Values estimated by a neural network for real and hypothetical materials (not simulated directly):

Task: estimate the ML-r²SCAN+rVV10 result for melt-quenched amorphous (SrO)0.758(Al2O3)0.242 (remark: a learned potential made the glass).
Answer: ΔEf -3.20 eV atom⁻¹